Surrogate-model predictions

According to estimated r2SCAN+rVV10, a monoclinic MoO2(10-1)/cubic Au(110) stack has a work of separation of 0.75 J/m².

At the estimated r2SCAN+rVV10 level, a tetragonal NbP(001)/rhombohedral RbNdSe2(10-11) stack (remark: this method failed a lab check: work of separation) shows a work of separation of 1.27 J/m².

At the estimated r2SCAN+rVV10 level, a cubic Pd13Te3(100)/cubic Cu(100) stack shows a work of separation of 3.03 J/m².

According to estimated r2SCAN+rVV10, a hexagonal WC(10-11)/cubic Na2Te(110) stack (remark: this method failed a lab check: work of separation) has a work of separation of 1.09 J/m².